formula & method & unrelaxed W_sep [J m-2] \\
\hline
PbI2 monolayer supported on Pd(110) & ML-r2SCAN+rVV10 & 1.54 \\